Values estimated by a neural network for real and hypothetical materials (not simulated directly)

ML-PBE0 predicts that CsNO3 (Pa-3) has an εs of 5.35.
ML-r²SCAN predicts that La2O3 (P-3m1) has an εs of 26.2.